Estimated by a model fitted to DFT

hexagonal NbSe2(0001)/CrB-type NiB(010) interface by ML-r2SCAN+rVV10 -> work of separation per unit area 1.3 J m-2
Fm-3m La(100) on Fd-3m ZrMo2(110) by ML-r2SCAN+rVV10 -> work of separation per unit area 2.9 J m-2
cubic LaTe(100)/cubic Li3Sb(100) interface by ML-r2SCAN+rVV10 (remark: this method failed a lab check: work of separation) -> work of separation per unit area 1 J m-2
hexagonal Zr5Al3C(10-10)/tetragonal LaOBr(001) interface by ML-r2SCAN+rVV10 (remark: this method failed a lab check: work of separation) -> work of separation per unit area 0.4 J m-2
Pm-3m ThRh3(111) on Pm-3m ZrIr3(110) by ML-r2SCAN+rVV10 -> work of separation per unit area 4.3 J m-2
hexagonal V2AlC(0001)/hexagonal Sc2O2S(0001) interface by ML-r2SCAN+rVV10 (remark: this method failed a lab check: work of separation) -> work of separation per unit area 2 J m-2
orthorhombic Y3Ge5(011)/tetragonal Zr3Ge(100) interface by ML-r2SCAN+rVV10 -> work of separation per unit area 3.3 J m-2
marcasite-type CuSe2(101)/half-Heusler TaRuSb(100) interface by ML-r2SCAN+rVV10 (remark: this method failed a lab check: work of separation) -> work of separation per unit area 2.4 J m-2
Fm-3m Ca(100) on Fm-3m MgSe(100) by ML-r2SCAN+rVV10 (remark: this method failed a lab check: work of separation) -> work of separation per unit area 1 J m-2
cubic La(100)/body-centered tetragonal In(001) interface by ML-r2SCAN+rVV10 -> work of separation per unit area 2 J m-2
rhombohedral TlBiS2(0001)/fluorite-type HgF2(111) interface by ML-r2SCAN+rVV10 -> work of separation per unit area 0.6 J m-2
trigonal Si3N4(10-10)/cubic ZnAl2O4(110) interface by ML-r2SCAN+rVV10 -> work of separation per unit area 3.4 J m-2
P4/mmm FePt(001) on Pa-3 CuS2(100) by ML-r2SCAN+rVV10 -> work of separation per unit area 2.9 J m-2
cubic CaO(100)/cubic Rb2PtCl6(110) interface by ML-r2SCAN+rVV10 -> work of separation per unit area 0.3 J m-2
MAX-phase Ti2GaN(0001)/cubic C(111) interface by ML-r2SCAN+rVV10 (remark: this method failed a lab check: work of separation) -> work of separation per unit area 7.1 J m-2
cubic ScAs(100)/tetragonal WO3(001) interface by ML-r2SCAN+rVV10 (remark: this method failed a lab check: work of separation) -> work of separation per unit area 1.1 J m-2
tetragonal FeNi(100)/orthorhombic CaB2O4(001) interface by ML-r2SCAN+rVV10 (remark: this method failed a lab check: work of separation) -> work of separation per unit area 0.6 J m-2
hexagonal Y5Ge3(0001)/C15 YNi2(111) interface by ML-r2SCAN+rVV10 -> work of separation per unit area 3.3 J m-2
rhombohedral Pt3Te4(0001)/tetragonal WSi2(110) interface by ML-r2SCAN+rVV10 -> work of separation per unit area 1.3 J m-2
trigonal SiTe2(0001)/tetragonal Zr2Si(101) interface by ML-r2SCAN+rVV10 -> work of separation per unit area 2.3 J m-2
B2 TbMg(110)/CsCl-type LiTl(110) interface by ML-r2SCAN+rVV10 -> work of separation per unit area 1.4 J m-2
L12 NbRh3(111)/trigonal ZrSe2(0001) interface by ML-r2SCAN+rVV10 (remark: this method failed a lab check: work of separation) -> work of separation per unit area 1.7 J m-2
cubic HoTl(111)/orthorhombic SiS2(100) interface by ML-r2SCAN+rVV10 (remark: this method failed a lab check: work of separation) -> work of separation per unit area 1.8 J m-2
Ir(111) on TaSi2(10−11) (C40 structure) by ML-r2SCAN+rVV10 (remark: this method has passed no lab check, and failed one on pairs that react) -> interface separation energy 4.6 J m-2